Estimated by a model fitted to DFT

Crystal; Symmetry; System; Theory; Remark; Result
gallium arsenide; -; interstitial Li atom adjacent to S replacing As (Li_i–S_As); ML-HSE06; -; association energy (neutral pair from neutral constituents, positive if bound) -0.03 eV
silicon; -; interstitial vanadium atom adjacent to a substitutional Bi atom; ML-HSE06; shallow levels aren't counted; (2+/+) defect level above the top of the valence band 0.57 eV
wurtzite GaN; P63mc; Re on Ga's site next to Ti on Ga's site; estimated HSE06; shallow levels aren't counted; acceptor ionization energy (0/-) 3.03 eV
beta-silicon nitride; -; Mg replacing Si adjacent to Ba replacing Si (Mg_Si–Ba_Si); surrogate HSE06; shallow levels aren't counted; (3-/4-) defect level above the top of the valence band 3.7 eV
alpha-Al2O3; R-3c; C on Al's site next to interstitial Be; estimated HSE06; shallow levels aren't counted; (3+/+) defect level above the top of the valence band 3.53 eV
ordered zinc-blende Si0.5Ge0.5; F-43m, cubic; Zr_i diffusion, charge state +4; surrogate r2SCAN; -; migration barrier 1.93 eV
bixbyite yttrium oxide; -; Sn replacing Y adjacent to In replacing Y (Sn_Y–In_Y); estimated HSE06; -; association energy (In_Y′′ + Sn_Y′ -> (In_Y–Sn_Y)′′′, positive if bound) -0.04 eV
quartz (silica); P3_221, trigonal; interstitial K atom adjacent to Lu replacing Si (K_i–Lu_Si); ML-HSE06; shallow levels aren't counted; (0/2-) defect level above the top of the valence band 7.32 eV
beta-gallium oxide; -; Mo replacing Ga adjacent to Cl replacing O (Mo_Ga–Cl_O); surrogate HSE06; -; association energy (Cl_O^{•} + Mo_Ga^{••} -> (Cl_O–Mo_Ga)^{•••}, positive if bound) -1.03 eV
zinc-blende ZnS; F-43m; In on Zn's site next to Nb on Zn's site; ML-predicted HSE06; -; association energy (In_Zn^{•} + Nb_Zn^{•} -> (In_Zn–Nb_Zn)^{••}, positive if bound) -0.29 eV
monoclinic HfO2; P21/c; Hf on O's site next to interstitial Cu; ML-estimated HSE06; -; association energy (Hf_O^{×} + Cu_i^{•} -> (Hf_O–Cu_i)^{•}, positive if bound) 1.15 eV
IGZO; P2/m, monoclinic; Ti replacing Ga adjacent to Na replacing Ga (Ti_Ga–Na_Ga), an ordered alloy; surrogate HSE06; shallow levels aren't counted; acceptor ionization energy (0/-) 0.67 eV
4H-SiC; P63mc; B on C's site next to Co on C's site; surrogate HSE06; -; association energy (B_C′ + Co_C′ -> (B_C–Co_C)′′, positive if bound) -0.27 eV
cassiterite (tin dioxide); -; Ti replacing Sn adjacent to As replacing O (Ti_Sn–As_O); surrogate HSE06; shallow levels aren't counted; acceptor ionization energy (0/-) 2.39 eV
2H-molybdenum disulfide; -; Sn replacing Mo adjacent to Li replacing Mo (Sn_Mo–Li_Mo); estimated HSE06; -; association energy (Li_Mo′′ + Sn_Mo′ -> (Li_Mo–Sn_Mo)′′′, positive if bound) 0.11 eV
hafnon (hafnium silicate); -; Si monovacancy adjacent to Y replacing Si (V_Si–Y_Si); ML-estimated HSE06; -; association energy (Y_Si′ + V_Si′′′′ -> (Y_Si–V_Si)′′′′′, positive if bound) -0.67 eV
monoclinic zirconia; -; Sn replacing Zr adjacent to F replacing O (Sn_Zr–F_O); ML-predicted HSE06; shallow levels aren't counted; (+/-) defect level above the top of the valence band 3.87 eV
h-boron nitride; -; interstitial O atom adjacent to Sc replacing B (O_i–Sc_B); estimated HSE06; -; association energy (Fermi level in the middle of the gap, positive if bound) 1.36 eV
magnesium oxide; -; interstitial vanadium atom adjacent to Li replacing Mg; surrogate HSE06; -; association energy (Li_Mg′ + vanadium_i^{×} -> (Li_Mg–vanadium_i)′, positive if bound) 0.36 eV
aluminum nitride; -; N self-interstitial adjacent to P replacing N (N_i–P_N); ML-estimated HSE06; -; association energy (P_N^{•} + N_i^{•} -> (P_N–N_i)^{••}, positive if bound) 1.66 eV
zinc oxide; -; Zn monovacancy adjacent to Ba replacing Zn (V_Zn–Ba_Zn); estimated HSE06; -; association energy (Fermi level at the conduction band minimum, positive if bound) 0.77 eV
gallium antimonide; -; Ga-on-Sb antisite defect adjacent to As replacing Sb (Ga_Sb–As_Sb); ML-estimated HSE06; -; association energy (neutral pair from neutral constituents, positive if bound) 0.15 eV
zinc-blende CdTe; F-43m; S on Te's site next to interstitial Be; ML-HSE06; -; association energy (S_Te^{×} + Be_i^{×} -> (S_Te–Be_i)^{×}, positive if bound) 0.42 eV
CuAu-type In0.5Ga0.5As; -; interstitial N atom adjacent to Mn replacing In (N_i–Mn_In), an ordered alloy; ML-estimated HSE06; -; association energy (neutral pair from neutral constituents, positive if bound) 0.97 eV
diamond-cubic carbon; Fd-3m, cubic; Fe_i diffusion, charge state +2; estimated HSE06; -; migration barrier 2.79 eV
ordered Hf0.5Zr0.5O2; Pc, monoclinic; Hf monovacancy adjacent to Cu replacing Zr (V_Hf–Cu_Zr), an ordered alloy; ML-estimated HSE06; -; association energy (neutral pair from neutral constituents, positive if bound) 1.25 eV
hexagonal lanthanum oxide; P-3m1, trigonal; interstitial H atom adjacent to an interstitial Cu atom (H_i–Cu_i); ML-estimated HSE06; -; association energy (Cu_i^{•} + H_i′ -> (Cu_i–H_i)^{×}, positive if bound) 0.47 eV
zinc telluride; -; Zn monovacancy adjacent to Ta replacing Zn (V_Zn–Ta_Zn); surrogate HSE06; -; association energy (Ta_Zn^{•} + V_Zn^{×} -> (Ta_Zn–V_Zn)^{•}, positive if bound) 0.27 eV
anatase TiO2; I41/amd; C on Ti's site next to interstitial N; ML-predicted HSE06; -; association energy (C_Ti^{×} + N_i^{•} -> (C_Ti–N_i)^{•}, positive if bound) 1.78 eV
YF3; Pnma; Ga migration by the interstitial mechanism, orthorhombic, charge +3; ML-estimated HSE06; -; migration barrier 1.66 eV
indium phosphide; -; Ga replacing P adjacent to As replacing In (Ga_P–As_In); ML-estimated HSE06; shallow levels aren't counted; donor ionization energy (+/0) 0.92 eV
rhombohedral LaAlO3; R-3c; Y on Al's site next to Zn on La's site; ML-predicted HSE06; shallow levels aren't counted; (+/0) defect level above the top of the valence band 0.54 eV